Rough figures, taken from calculations and perturbed at random

W_i migration in cubic AlAs in #216 (zinc-blende, q=0) was studied in approximate DFT (r2SCAN) (remark: At the highest saddle the closed shell isn't the lowest electronic state; If the spin changes on the way, to 2 unpaired electrons, the barrier in r2SCAN could be as low as 2.65 eV), where its migration barrier (in all three dimensions) equals 2.86 eV. Within approximate DFT (r2SCAN), Si migration by the interstitial mechanism in TiO2 in P42/mnm (rutile, charge +4) is found to have a migration barrier (along [0 0 1]) of 0.33 eV.